Values estimated by a neural network for real and hypothetical materials (not calculations)

| formula | theory | remark | Young's modulus [GPa] |
|---|---|---|---|
| glassy Zr0.74Ti0.26O2 | ML-r2SCAN+rVV10 | a learned potential made the glass | 137 |